Surrogate-model predictions

Q: What does surrogate r2SCAN give for migration of interstitial Co in Y2O3 (Ia-3) (bixbyite, charge +3)?
A: The migration barrier is 1.79 eV.

Q: What does surrogate HSE06 give for P replacing an In atom next to substitutional Te on the O sublattice in bixbyite In2O3 (Ia-3) (remark: shallow levels aren't counted)?
A: The +2/0 ionization level above the VBM is 2.38 eV.

Task: estimate the ML-predicted HSE06 result for the Fe_Zn-W_Ga complex in crystalline InGaZnO4, with Ga and Zn ordered in rows.
Answer: defect-pair binding energy for Fe_Zn(0) + W_Ga(+2) → Fe_Zn–W_Ga(+2) 0.16 eV

Q: What does ML-estimated HSE06 give for P(i) [-1] in Ge (diamond-cubic)?
A: The migration barrier is 0.71 eV.

Task: estimate the ML-HSE06 result for the Zr-on-Si substitution next to Ga occupying one N site in β-Si3N4.
Answer: binding energy for Ga_N(+4) + Zr_Si(0) → Ga_N–Zr_Si(+4) 1.68 eV

Task: estimate the ML-predicted HSE06 result for gallium-site sodium adjacent to interstitial vanadium in wurtzite GaN.
Answer: Eb (energy cost of separating the pair) for Na(Ga)′′ + vanadiumᵢ• → (Na(Ga)-vanadiumᵢ)′ 1.82 eV

Q: What does estimated HSE06 give for a La_Zr substitution paired with P substituting for Zr in baddeleyite (ZrO2)?
A: The binding energy (positive if they attract) (La_Zr(0) + P_Zr(+2) → La_Zr–P_Zr(+2)) is 0.79 eV.

Task: estimate the surrogate HSE06 result for Ge replacing a Si atom beside Be on the Si site in 3C-SiC (F-43m) (remark: shallow levels aren't counted).
Answer: E(-1/-2) − E_VBM 1.29 eV

Task: estimate the estimated HSE06 result for La in place of one Sn atom paired with a Ti atom occupying a Sn site in α-SnO.
Answer: binding energy in the neutral charge state 0.11 eV

Task: estimate the ML-predicted HSE06 result for Al replacing a Si atom paired with Y at a Si site in α-quartz SiO2 (remark: shallow levels aren't counted).
Answer: thermodynamic charge transition level (+1/0) from the valence band 1.07 eV

Q: What does surrogate HSE06 give for C on La's site next to Ta on La's site in hexagonal La2O3 (remark: shallow levels aren't counted)?
A: The ε(+3/-1) − E_V is 3.82 eV.

Q: What does ML-HSE06 give for a beryllium atom at an interstitial site next to an iron interstitial in monoclinic HfO2 (P21/c)?
A: The binding energy (positive if they attract) (between neutral defects) is 0.51 eV.